Pd2Ni2In3 [C2/m]; ML-r2SCAN; reflectivity (633 nm): 54.8 %
Ba2Cr12As7 [P-3m1]; ML-r2SCAN; reflectivity (633 nm): 42.3 %
SnTa5 [Cmmm]; ML-r2SCAN; reflectivity (633 nm): 56.0 %
TiZn2Al5 [C2/m]; ML-r2SCAN; reflectivity (633 nm): 64.3 %
Mn4Zn3Ni5Pt4 [I4/mmm]; ML-r2SCAN; reflectivity (633 nm): 59.4 %
Ga4Fe2GePd [P-3]; ML-r2SCAN; reflectivity (633 nm): 57.1 %
SrLi2Zn3Si3 [R3]; ML-r2SCAN; reflectivity (633 nm): 46.1 %
Au2SnGa2 [P6_3/mmc]; ML-r2SCAN; reflectivity (633 nm): 70.1 %
Fe6HgBi [P6_3/mcm]; ML-r2SCAN; reflectivity (633 nm): 56.7 %
Sr14Ni7O27 [Immm]; ML-r2SCAN+U; reflectivity (633 nm): 20.5 %
AgGe8Te9As2Rh6 [C2]; ML-r2SCAN; reflectivity (633 nm): 50.6 %
Fe2Sc3 [I4/mmm]; ML-r2SCAN; reflectivity (633 nm): 50.1 %
Ba3Li3Ag5Au2 [P6_3mc]; ML-r2SCAN; reflectivity (633 nm): 64.2 %
Sr21La7In7Fe3Ir [P-6]; ML-r2SCAN; reflectivity (633 nm): 55.5 %
Y2RuSnSi [C2/m]; ML-r2SCAN; reflectivity (633 nm): 45.0 %
Ca3ScIn12 [P4/mmm]; ML-r2SCAN; reflectivity (633 nm): 81.4 %
TaCo4Ga [F-43m]; ML-r2SCAN; reflectivity (633 nm): 58.2 %
SrEuIr3 [Cmcm]; ML-r2SCAN; reflectivity (633 nm): 47.1 %
NaW6Se8 [R-3]; ML-r2SCAN; reflectivity (633 nm): 37.1 %
Ni3RhZn4 [Pmmm]; ML-r2SCAN; reflectivity (633 nm): 60.7 %
Zr5Ge5Au2 [C2/m]; ML-r2SCAN; reflectivity (633 nm): 51.9 %
La6InB [P4/mmm]; ML-r2SCAN; reflectivity (633 nm): 65.4 %
La2VRh [P63cm]; ML-r2SCAN; reflectivity (633 nm): 58.9 %
HfAg8Sn3 [R3m]; ML-r2SCAN; reflectivity (633 nm): 69.3 %
Y3Cu8In [R3m]; ML-r2SCAN; reflectivity (633 nm): 59.4 %
Y3TiPt4 [P4/mmm]; ML-r2SCAN; reflectivity (633 nm): 57.8 %
Ni3GaB [Pm-3m]; ML-r2SCAN; reflectivity (633 nm): 52.4 %
BaScPt2Ge2 [P-3m1]; ML-r2SCAN; reflectivity (633 nm): 43.3 %
Co2Sn2As3N [C2]; ML-r2SCAN; reflectivity (633 nm): 46.6 %
Cu4Si3 [P-3m1]; ML-r2SCAN; reflectivity (633 nm): 69.8 %
Sc3Ge2 [R-3]; ML-r2SCAN; reflectivity (633 nm): 49.0 %
Cu3Pd4Ga [Pmma]; ML-r2SCAN; reflectivity (633 nm): 63.9 %